Machine-learning estimates, not calculations

estimated r2SCAN+rVV10 predicts that the P6/mmm SrAg5(0001)/P-6m2 NbN(10-10) interface has an ideal work of separation (W_sep) of 1.91 J m⁻².